Crystal; Space group; System; Method; Remark; Result
YGa3O6; P42/nmc; -; ML-DFT-r2SCAN; -; energy separation between the two highest valence bands 0.000 eV
Mg4RuIrHf2; P-6m2; -; ML-DFT-r2SCAN; -; elastic stiffness C33 145 GPa
ZrGeO4; Cmmm; Ge monovacancy, growth conditions giving the lowest defect formation energy; ML-r2SCAN with HSE06 band edges; further charges may be stable; formation energy E_f of the defect with charge +2 for a Fermi level at the top of the valence band 5.67 eV
Ca2In2Ga3IrPd4; P4mm; -; ML-DFT-r2SCAN; -; interband ε2 at 0.75 eV 55
MgSi3B21As3; P1; -; ML-r2SCAN+rVV10; -; crystal binding energy relative to isolated atoms 5.80 eV/atom
W3S11; P21/m; -; ML-DFT-r2SCAN; -; r2SCAN band gap before spin-orbit correction 0.78 eV
YNiAu4; R3; -; ML-DFT-r2SCAN; -; interband ε2 at 1.25 eV 31.4
SnPd2Se4; P21/m; -; ML-r2SCAN+rVV10 shifted to the HSE06 gap; -; predicted onset energy in excess of the band gap Eg 0.348 eV